* Sr2Mn2AlF11 (space group P3_2, No. 145): ML-HSE06 estimated energy band gap 5.3 eV
* TlNdAs2S7 (space group P21/c): ML-HSE06 (remark: 4f levels left out) estimated energy band gap 2.8 eV
* AgZn2InSe4 (space group P-1, No. 2): an ML model of an optimally tuned hybrid with spin-orbit coupling estimated energy band gap 1.8 eV
* Ca2Hf2Sn3W3O12 (space group C222, No. 21): ML-HSE06 estimated energy band gap 1.4 eV
* Rb2Gd6ZnGeO13 (space group C2): ML-HSE06 estimated energy band gap 4.6 eV
* LiMgRhF6 (space group P4_2nm, No. 102): ML-HSE06 estimated energy band gap 4.5 eV
* SrAg2Sn2Hg2Se2S6 (space group P21/m): ML-HSE06+D3 estimated energy band gap 1.5 eV
* Zn18NiSe18 (space group P3m1): ML-HSE06 estimated energy band gap 1.6 eV
* HfHgP3W3O20 (space group P21/c): ML-HSE06 estimated energy band gap 1.0 eV
* CsCaHgCl5 (space group C2/c, No. 15): ML-HSE06 estimated energy band gap 4.3 eV
* La3Be7NbBr6O18 (space group P21): ML-HSE06 estimated energy band gap 2.7 eV
* Rb2Cd2(SeO4)3 (space group P2_13, No. 198): ML-HSE06 estimated energy band gap 4.7 eV
* LiBaUN3 (space group P2_1/m, No. 11): ML-HSE06 estimated energy band gap 2.2 eV
* K2Po2Sn2O7 (space group P-3, No. 147): ML-G0W0 with spin-orbit coupling estimated energy band gap 3.0 eV
* AgAlSiS4 (space group I-4, No. 82): an ML model of an optimally tuned hybrid with spin-orbit coupling estimated energy band gap 4.6 eV
* CsLiUS3 (space group Cmcm, No. 63): ML-DD-r2SCANH with spin-orbit coupling estimated energy band gap 2.6 eV